ML estimates for known or invented materials (not calculations)

amorphous HfO$_{2}$ with an Al$_{3}$Ga metal gate / ML-DFT-r2SCAN (remark: a learned potential made the glass; this method failed a lab check) / effective workfunction Φ$_{eff}$: 3.51 eV
Ti$_{2}$CrGe$_{2}$(100) in P4/mbm, No. 127 / ML-DFT-PBEsol / workfunction: 4.16 eV
CaSr2GaO4F in I4/mcm, Ca and Sr on each other's sites, charge: 0 / ML-DFT-r2SCAN / close anti-site pair energy: 0.45 eV
MgBeSi$_{2}$C$_{3}$ in P6$_{3}$/mmc, No. 194 / ML-DFT-r2SCAN / orientation-averaged linear expansion coefficient α(300 K): 5.7 ppm/K
a-As-Se-P (29 at.% Se and 22 at.% P, balance As) / ML-r2SCAN+rVV10 (remark: a learned potential made the glass) / Young modulus: 21.8 GPa
Mg$_{2}$Ti$_{7}$V$_{7}$Co$_{26}$Sb$_{14}$P$_{7}$ in R3m, No. 160 / ML-r2SCAN+rVV10 / predicted energy band gap: 0.07 eV
SrSb2Ge2 in I4/mmm, Sb migration by the interstitial mechanism, path: the easiest / ML-r2SCAN on a learned potential's paths / migration energy: 0.14 eV
amorphous SiO$_{2}$/HfO$_{2}$ interface modified by an oxide layer of 50 at.% Po and 50 at.% Al on a cation basis / ML-DFT-r2SCAN (remark: a learned potential made the glass; this method failed a lab check; the HfO2 is largely crystalline) / V$_{t}$ shift: -0.603 V
Zr$_{2}$Ta$_{3}$W(02$\bar{2}$1) in R$\bar{3}$m, No. 166 / ML-RPBE / RPBE-calculated nitrogen adsorption energy ΔE_N*: -2.94 eV
Ba$_{2}$Nb$_{5}$O$_{9}$ in P4/mmm, No. 123, neutral vacant niobium site, Nb-rich / ML-DFT-r2SCAN / defect formation enthalpy ΔH$_{f}$: 2.20 eV
CdTe in F$\bar{4}$3m, No. 216, praseodymium on the cadmium site / ML-r2SCAN+rVV10 with HSE06 band edges (remark: further charges may be stable; 4f levels left out) / (1+/0) level relative to the valence band maximum: 1.57 eV
RbSb(AsO4)2 in R-3 / ML-DFT-HSE06 / predicted energy band gap: 4.50 eV
fluorite-type SrF$_{2}$ (110) with a Cu (001) overlayer / ML-r2SCAN+rVV10 with HSE06 band edges / electron injection barrier: 3.85 eV
Cu$_{3}$Rh$_{2}$Cd$_{3}$(10$\bar{1}$7) in R3m, No. 160 / ML-DFT-r2SCAN / γ$_{surf}$: 1.22 J m⁻²
amorphous Hf57La30Al13 oxide / ML-r2SCAN with HSE06's shift (remark: a learned potential made the glass; this method failed a lab check) / predicted Tauc optical gap: 5.56 eV
Ca5Pd3 in I4/mcm / ML-DFT-r2SCAN / ħω_p: 2.73 eV